Formula	Symmetry	Theory	Interband ε2 at 2 eV
Cr2AgS4	P2, #3	ML-DFT (r2SCAN)	4.72